Estimates, from a fitted model

# ML-estimated modulus of compression [GPa]; ML-estimated characteristic Debye temperature [K]
ScClO | 42.5 360
Bi0.05In0.95HO2 | 109 410
NiGe3 | 112 360
Sr2ZrH4SO9 | 57 380
Ni2Cr3C0.46N0.54 [P4_132] | 226 500
Ir4Si5 | 217 340
Cd0.96Be0.04Te | 42.6 160
B0.67C0.1N0.9 | 77 700
Mn5Si0.29B2P0.71 | 168 580
Sm0.53Sr0.47MnO3 | 159 490
V3Mo | 189 360
EuOs2C3 | 187 330
P5Ge4 | 52 370
Ga2SiO5 | 147 600
Sr5Al6O14 [Cmc2_1] | 98 460
ErSe0.06S0.94Cl | 35.5 220